Within ML-r²SCAN, crystalline RuN on amorphous Al2O3 (remark: a learned potential made the glass; this method failed a lab check) is found to have an effective work function of the metal on the dielectric of 4.34 eV. Within ML-r²SCAN, crystalline HfTi/amorphous HfSiO$_4$, with 2 O/nm² at the interface (remark: a learned potential made the glass; this method failed a lab check) is found to have an effective work function of the metal on the dielectric of 3.89 eV. Within ML-r²SCAN, crystalline Ru$_3$Tl/amorphous Al$_2$O$_3$ (remark: a learned potential made the glass; this method failed a lab check) is found to have an effective work function of the metal on the dielectric of 4.57 eV. Within ML-r²SCAN, largely disordered Mo$_3$Cu/amorphous ZrO$_2$, with 2 O/nm² at the interface (remark: a learned potential made the glass; this method failed a lab check) is found to have an effective work function of the metal on the dielectric of 4.10 eV. BaOs/amorphous ZrO$_2$ was studied in ML-r²SCAN (remark: a learned potential made the glass; this method failed a lab check), where its effective work function of the metal on the dielectric equals 3.56 eV. Within ML-r²SCAN, crystalline Hf3TiN4 on amorphous SiO2 (remark: a learned potential made the glass; this method failed a lab check) is found to have an effective work function of the metal on the dielectric of 4.75 eV. Within ML-r²SCAN, Tc$_3$Sr/amorphous HfO$_2$, with 7 O/nm² at the interface (remark: a learned potential made the glass; this method failed a lab check) is found to have an effective work function of the metal on the dielectric of 3.53 eV. Within ML-r²SCAN, crystalline CoZr/amorphous HfO$_2$ (remark: a learned potential made the glass; this method failed a lab check) is found to have an effective work function of the metal on the dielectric of 3.61 eV. Within ML-r²SCAN, Ta$_3$Ru/amorphous SiO$_2$ (remark: a learned potential made the glass; this method failed a lab check) is found to have an effective work function of the metal on the dielectric of 4.05 eV. Within ML-r²SCAN, largely disordered Os$_3$La/amorphous Al$_2$O$_3$ (remark: a learned potential made the glass; this method failed a lab check) is found to have an effective work function of the metal on the dielectric of 3.53 eV. Ta$_3$Ca/amorphous ZrO$_2$, with 2 O/nm² at the interface was studied in ML-r²SCAN (remark: a learned potential made the glass; this method failed a lab check), where its effective work function of the metal on the dielectric equals 3.55 eV. crystalline Pt$_3$Hf/amorphous Al$_2$O$_3$ was studied in ML-r²SCAN (remark: a learned potential made the glass; this method failed a lab check), where its effective work function of the metal on the dielectric equals 4.79 eV. In$_3$Ti/amorphous Al$_2$O$_3$ was studied in ML-r²SCAN (remark: a learned potential made the glass; this method failed a lab check), where its effective work function of the metal on the dielectric equals 4.05 eV. Pt$_3$Be/amorphous ZrO$_2$ was studied in ML-r²SCAN (remark: a learned potential made the glass; this method failed a lab check), where its effective work function of the metal on the dielectric equals 4.91 eV. Within ML-r²SCAN, crystalline MoAlN$_2$/amorphous Al$_2$O$_3$, with 2 O/nm² at the interface (remark: a learned potential made the glass; this method failed a lab check) is found to have an effective work function of the metal on the dielectric of 4.09 eV. Cu$_3$Ta/amorphous ZrO$_2$ was studied in ML-r²SCAN (remark: a learned potential made the glass; this method failed a lab check), where its effective work function of the metal on the dielectric equals 4.01 eV. Within ML-r²SCAN, largely disordered Tl$_3$Ni/amorphous HfSiO$_4$, with 4.5 O/nm² at the interface (remark: a learned potential made the glass; this method failed a lab check) is found to have an effective work function of the metal on the dielectric of 4.86 eV. Within ML-r²SCAN, GaOs/amorphous HfO$_2$ (remark: a learned potential made the glass; this method failed a lab check) is found to have an effective work function of the metal on the dielectric of 3.94 eV. Within ML-r²SCAN, Cu$_3$Si/amorphous ZrO$_2$ (remark: a learned potential made the glass; this method failed a lab check) is found to have an effective work function of the metal on the dielectric of 4.14 eV. crystalline Nb$_3$Ir/amorphous ZrO$_2$ was studied in ML-r²SCAN (remark: a learned potential made the glass; this method failed a lab check), where its effective work function of the metal on the dielectric equals 3.83 eV. largely disordered Pt$_3$Zr/amorphous HfSiO$_4$, with 4.5 O/nm² at the interface was studied in ML-r²SCAN (remark: a learned potential made the glass; this method failed a lab check), where its effective work function of the metal on the dielectric equals 5.20 eV. crystalline Zr$_3$Ni/amorphous Al$_2$O$_3$, with 2 O/nm² at the interface was studied in ML-r²SCAN (remark: a learned potential made the glass; this method failed a lab check), where its effective work function of the metal on the dielectric equals 3.61 eV. Within ML-r²SCAN, BaRe/amorphous SiO$_2$ (remark: a learned potential made the glass; this method failed a lab check) is found to have an effective work function of the metal on the dielectric of 2.80 eV. CrPb/amorphous Al$_2$O$_3$ was studied in ML-r²SCAN (remark: a learned potential made the glass; this method failed a lab check), where its effective work function of the metal on the dielectric equals 4.30 eV.